Surrogate-model predictions

* SiC, Ta_C–V_C complex carrying total charge +4, 3C: surrogate r2SCAN activation energy for migration 5.92 eV
* NiSi [Pnma], Mn_Si bound to a nearest-neighbour Si vacancy, orthorhombic: estimated r2SCAN diffusion barrier 1.72 eV
* ZrO2 [P21/c], Co migration by the interstitial mechanism, monoclinic, charge +2: ML-HSE06 rate-limiting migration barrier 3.12 eV
* bulk 2H-WS2, Ta on interstitial sites, q = 0: ML-estimated r2SCAN long-range migration barrier 1.55 eV
* NiSi2 [Fm-3m], I_Si with a neighbouring V_Si, fluorite-type: estimated r2SCAN diffusion barrier 1.84 eV
* BeO [P6₃mc], vanadium diffusing interstitially, wurtzite, neutral charge state: ML-estimated DFT (r2SCAN) migration barrier 1.2 eV
* WSe2, interstitial Ti carrying total charge +2, bulk 2H: ML-predicted r2SCAN migration enthalpy 1.56 eV
* ZnO, +2 state of Mo on interstitial sites, wurtzite: surrogate r2SCAN kinetic barrier to long-range diffusion 0.98 eV
* rhombohedral LaAlO3, +5 state of the interstitial Nb atom: surrogate r2SCAN diffusion barrier 3.25 eV
* Cu [Fm-3m], vacancy-mediated B diffusion, fcc, on Cu's site, paired with a vacancy of Cu: ML-predicted r2SCAN activation energy for migration 0.85 eV
* Y2O3 [Ia-3], Co in interstitial configuration [+2], bixbyite: ML-estimated r2SCAN migration barrier 1.06 eV
* Ga2O3, Cd_Ga + V_Ga complex with charge -4, β-phase: ML-HSE06 migration barrier 2.04 eV
* InP [F-43m], Bi interstitial [-1], zinc-blende: ML-predicted r2SCAN migration enthalpy 1.05 eV
* germanium, Re in interstitial configuration [+1]: ML-predicted r2SCAN hopping barrier for long-range diffusion 0.93 eV
* InGaZnO4, H interstitial in charge state -1, ordered crystalline: surrogate r2SCAN kinetic barrier to long-range diffusion 0.92 eV
* AlAs, Co_i carrying total charge +1, zinc-blende: surrogate r2SCAN energy barrier for diffusion (excluding formation) 0.59 eV
* CdTe, Mo on interstitial sites [+3], zinc-blende: ML-r2SCAN migration energy 1.16 eV
* GaN [P63mc], interstitial Nb diffusion, wurtzite, charge +3: ML-r2SCAN diffusion barrier 1.67 eV
* Si3N4, interstitial Re atom, q = +3, β-phase: ML-r2SCAN migration energy 1 eV
* YOF [R-3m], interstitial Br diffusion, rhombohedral, charge -1: ML-estimated r2SCAN diffusion barrier 1.19 eV
* MgO, vacancy-assisted Fe on Mg sites (with V_Mg) [+1], rock-salt: surrogate r2SCAN diffusion barrier 2.72 eV
* Al2O3, C_O bound to a nearest-neighbour O vacancy in charge state +2, θ-phase: estimated r2SCAN migration barrier 2.67 eV
* cuprite Cu2O, W_i carrying total charge +2: surrogate HSE06 diffusion barrier 1.12 eV
* LiTaO3 [R3c], migration of interstitial S, rhombohedral, charge 0: surrogate r2SCAN hopping barrier for long-range diffusion 0.72 eV
* Ag [Fm-3m], vacancy-mediated Mo_Ag (V_Ag partner), fcc: ML-r2SCAN activation energy for migration 0.83 eV